Estimated by a model fitted to DFT

We ran ML-r²SCAN+rVV10 on a L12 NbRh3(100)/fluorite-type PtIn2(110) junction and found that its work of interfacial separation is 3.18 J/m2.

We ran ML-r²SCAN+rVV10 on a trigonal HfTe2(0001)/tetragonal Ba2HfS4(110) junction (remark: this method failed a lab check: work of separation) and found that its work of interfacial separation is 0.22 J/m2.

When a hexagonal YB2(11-20)/tetragonal BaSrTi2O6(110) [perovskite (100)] junction is calculated with ML-r²SCAN+rVV10 (remark: this method failed a lab check: work of separation), the work of interfacial separation is 1.78 J/m2.

When an orthorhombic Pd2B(010)/cubic Ta3Al2C(100) junction is calculated with ML-r²SCAN+rVV10, the work of interfacial separation is 3.82 J/m2.

We ran ML-r²SCAN+rVV10 on a cubic LaB6(111)/bcc Na(111) junction and found that its work of interfacial separation is 1.09 J/m2.

When an α-Ti3SiC2(10-12)/hexagonal Ti2AlC(0001) junction is calculated with ML-r²SCAN+rVV10, the work of interfacial separation is 4.29 J/m2.

We ran ML-r²SCAN+rVV10 on a hexagonal Hf5Ge3(10-10)/hexagonal Be(10-10) junction and found that its work of interfacial separation is 3.62 J/m2.

When an orthorhombic Pd3S(001)/hexagonal CdSe(11-20) junction is calculated with ML-r²SCAN+rVV10 (remark: this method failed a lab check: work of separation), the work of interfacial separation is 1.22 J/m2.

We ran ML-r²SCAN+rVV10 on a rhombohedral KNdTe2(10-14)/tetragonal NiF2(110) junction and found that its work of interfacial separation is 0.61 J/m2.

When RuAl(110) on CdF2(111) (fluorite structure) is calculated with ML-r²SCAN+rVV10 (remark: this method failed a lab check: a work of adhesion's change between two substrates), the work of separation (WoS) is 1.1 J/m2.

We ran ML-r²SCAN+rVV10 on a L12 ThRh3(100)/cubic Ti2C(100) junction and found that its work of interfacial separation is 4.47 J/m2.

When a hexagonal MoN(10-10)/orthorhombic FeP2(101) junction is calculated with ML-r²SCAN+rVV10 (remark: this method failed a lab check: work of separation), the work of interfacial separation is 3.17 J/m2.

When a fcc Rh(100)/monoclinic ZnWO4(010) junction is calculated with ML-r²SCAN+rVV10 (remark: this method failed a lab check: work of separation), the work of interfacial separation is 1.19 J/m2.

When P63/mmc Ru(0001) on Pm-3n V3Sb(100) is calculated with ML-r²SCAN+rVV10, the work of interfacial separation is 4.56 J/m2.

We ran ML-r²SCAN+rVV10 on R-3m Bi(01-12) on Pm-3m SmRh(110) and found that its work of interfacial separation is 1.68 J/m2.

When a MAX-phase Zr2InN(0001)/rhombohedral Bi(0001) junction is calculated with ML-r²SCAN+rVV10, the work of interfacial separation is 1.59 J/m2.

We ran ML-r²SCAN+rVV10 on P63/m Si3N4(10-10) on Cmcm CaSO4(001) and found that its work of interfacial separation is 0.71 J/m2.

When a bcc Nb(110)/α-Mg3Sb2(0001) junction is calculated with ML-r²SCAN+rVV10 (remark: this method failed a lab check: work of separation), the work of interfacial separation is 2.19 J/m2.

When a hexagonal C(0001)/monoclinic CaGa4O7(20-1) junction is calculated with ML-r²SCAN+rVV10 (remark: this method failed a lab check: work of separation), the work of interfacial separation is 0.26 J/m2.

We ran ML-r²SCAN+rVV10 on a C15 HfMo2(100)/Ruddlesden-Popper Ca3Ti2O7(100) junction (remark: this method failed a lab check: work of separation) and found that its work of interfacial separation is 2.28 J/m2.

We ran ML-r²SCAN+rVV10 on a cubic Ge(100)/cubic SrS(100) junction and found that its work of interfacial separation is 0.62 J/m2.

When an orthorhombic FeAl6(111)/fcc Al(111) junction is calculated with ML-r²SCAN+rVV10, the work of interfacial separation is 1.81 J/m2.

We ran ML-r²SCAN+rVV10 on a body-centered tetragonal In(110)/cubic BAs(110) junction (remark: this method failed a lab check: work of separation) and found that its work of interfacial separation is 1.18 J/m2.

We ran ML-r²SCAN+rVV10 on an orthorhombic AuSn4(010)/cubic CdTe(100) junction (remark: this method failed a lab check: work of separation) and found that its work of interfacial separation is 0.47 J/m2.